Surrogate-model predictions

{"compound": "zinc-blende GaP", "space_group": "F-43m", "system": "Lu on Ga's site next to a vacancy of P", "method": "ML-hybrid DFT (HSE06)", "remark": "shallow levels aren't counted", "(+/0) defect level above the top of the valence band [eV]": 1.07}